A fitted model's guesses for possibly hypothetical materials (not first-principles results)

CdTe(110) covered by CrN(100)
functional: ML-r2SCAN+rVV10 with HSE06 band edges
band offset VBM(film) − VBM(substrate): 0.1 eV